Estimates for ideal, clean interfaces

compound; method; remark; result
orthorhombic CoB (210) on bcc Mo (110); estimated r2SCAN+rVV10; -; work of separation per unit area 5.22 J m⁻²
hexagonal Be (10-11) on fcc Al (100); estimated r2SCAN+rVV10; -; work of separation per unit area 2.39 J m⁻²
orthorhombic Mo2C (010) on fcc Ag (110); estimated r2SCAN+rVV10; -; work of separation per unit area 2.57 J m⁻²
Ag(001) on SiC(110) (zinc blende structure); estimated r2SCAN+rVV10; this method failed its lab check; interface separation energy 1.92 J m⁻²
tetragonal MgF2 (100) on trigonal SnS2 (0001); estimated r2SCAN+rVV10; -; work of separation per unit area 0.21 J m⁻²
R-3m Ca2Pt3O8(0001) on P-3m1 HfS2(0001); estimated r2SCAN+rVV10; -; work of separation per unit area 0.55 J m⁻²
CrB-type NiB (010) on tetragonal TiGa3 (001); estimated r2SCAN+rVV10; -; work of separation per unit area 3.09 J m⁻²
Pm-3m YPt3(110) on I4/mmm Tb2O2Te(103); estimated r2SCAN+rVV10; this method failed a lab check: work of separation; work of separation per unit area 2.15 J m⁻²
monoclinic TiS3 (001) on rhombohedral GaF3 (0001); estimated r2SCAN+rVV10; -; work of separation per unit area 0.19 J m⁻²
hexagonal Ru (10-10) on hexagonal AuSn (10-10); estimated r2SCAN+rVV10; -; work of separation per unit area 3.16 J m⁻²
TiSi2 (001) (Cmcm) on tetragonal YSi2 (001); estimated r2SCAN+rVV10; -; work of separation per unit area 2.09 J m⁻²
BaSO4 (100)–Ba (110) interface; estimated r2SCAN+rVV10; this method failed a lab check: a work of adhesion's change between two substrates; interface separation energy 0.9 J m⁻²